Lu6Zn2GeRu2O17 (space group P21/c), Lu and Ru on each other's sites, charge: 0 by ML-r²SCAN → energy to exchange two nearby atoms 2.1 eV
InCrSbO6 (space group P42nm), (110) surface by ML-RPBE → adsorption energy of O by RPBE 2.8 eV
Ba2CaTeO6 (space group Fm-3m), La on Ca's site, in the growth that favours it most by ML-r2SCAN with HSE06 band edges (remark: further charges may be stable) → formation energy with Fermi level in mid gap -0.1 eV
GeSiAs2 (space group P63mc) by ML-r2SCAN+rVV10 → energy of formation -0.1 eV per atom
ScSnAsO6 (space group Amm2), at 300 K by ML-r²SCAN → isotopically pure lattice thermal conductivity 18 W/(m K)
CaGa4O7 (space group C2/c) by ML-r²SCAN (remark: without LO-TO splitting) → top optical phonon 818 cm⁻¹
diamond (100) covered by CaGe by ML-r2SCAN with HSE06 band edges (remark: this method failed a lab check) → electron barrier 4.2 eV
orthorhombic Pd₈Sc₂P (space group Immm, orthorhombic) by ML-r²SCAN → shear modulus 50 GPa
amorphous B₀.₆P₀.₄O₁.₉/Si interface by ML-r2SCAN with hybrid band edges (remark: a learned potential made the glass; this method failed a lab check) → electron barrier 3.9 eV
Mn3AlAs3 (space group C2221), (011) surface by ML-RPBE → adsorption energy of CO by RPBE -0.8 eV
La10Ge2C3I5N15 (space group Cmmm) by ML-HSE06 → electronic permittivity 5.3
orthorhombic NiGeTe (110) (space group Pmn2₁, orthorhombic) by ML-r²SCAN → work function 4.7 eV
monolayer SnSe2 on Sn(100) by ML-r2SCAN+rVV10 → unrelaxed work of separation 0.7 J/m²
hexagonal ZnSmSi (space group P6₃/mmc, hexagonal) by ML-r²SCAN → shear modulus 68 GPa
cubic Pt₂Ca (space group Fd-3m, cubic) by ML-r²SCAN → shear modulus 65 GPa
AlN (0001) covered by Lu by ML-r²SCAN → interface energy -0.2 J/m²